Estimates, from a fitted model

Columns: ML-estimated work function Φ [eV]; ML-estimated coefficient of thermal conductivity [W/(m K)]; ML-estimated Debye temperature [kelvin]
NiPdO3: 6.18 11 471
Fe3Si0.1P0.9: 4.27 4.7 412
BaPTe3: 4.37 0.71 145
Er0.6Ho0.4AuPb: 3.94 1.6 194
Zn0.3Sn1.7N2: 4.72 9 395
AsFeSe3 (space group C2/m): 5.16 3.3 199
La4Sn3: 3.30 1.1 203
CuLa: 2.86 20 170
Cu2Pb2N9H7C8: 4.81 1.3 236
MnAs2Fe2 (space group I4/mmm): 4.32 4.4 282
TiC0.864Si0.096: 4.38 30 877
BiCuGe2Se6: 5.40 0.9 185
PrZn1.5P0.5 (space group Imma): 3.52 11 311
S0.01C0.99: 4.95 1100 1951
BPt2: 5.42 42 255
Ni0.95Fe0.05 (space group Fm-3m): 5.04 100 467